Machine-learning estimates for materials that may not exist (not calculations).

[ML-r2SCAN+rVV10] BP(110)/Sb(0001) interface (remark: this method failed a lab check): W_sep = 0.6 J/m²
[ML-r²SCAN] Ti3Ir/a-SiO2 interface (remark: a learned potential made the glass): unrelaxed W_sep = 3.0 J/m²
[ML-r2SCAN+rVV10] Y2Si2O7(110)/Sc(0001) interface (remark: this method failed a lab check): W_sep = 1.6 J/m²
[ML-HSE06] hexagonal MnS (manganese sulfide) [P63mc], Pt replacing Mn (remark: further charges may be stable): acceptor ionization energy (−/0) = 1.8 eV
[ML-r²SCAN] cubic thallium vanadium selenide Tl3VSe4 (100) [I-43m]: VBM depth below vacuum = 6.0 eV
[ML-r2SCAN+rVV10 with HSE06 band edges] Fm-3m Xe(110)/Fm-3m NiO(100) interface: valence band lineup (Xe measured from NiO) = -2.5 eV
[ML-r²SCAN] monoclinic lithium manganese indium sulfide LiMnIn4S8 [Cm]: bulk elastic modulus = 61 GPa
[ML-r²SCAN] Th3Si2Te [Immm], (105) surface: surface formation energy = 0.9 J/m²
[ML-r2SCAN+rVV10] Im-3m Na(100) on Fm-3m Co2FeAl(110) (remark: this method failed a lab check): W_sep = 1.3 J/m²
[ML-HSE06+D3] orthorhombic Sr3TeO6 (strontium orthotellurate) [Aea2]: heat of formation = -2.4 eV per atom
[ML-r2SCAN and r2SCAN+rVV10] orthorhombic calcium zinc sulfide Ca2ZnS3 [Pnma]: ion-clamped dielectric constant = 5.2
[ML-HSE06] orthorhombic barium zinc oxide Ba3Zn2O5 (100) [Pbcn], from the bulk band edges: VBM depth below vacuum = 4.6 eV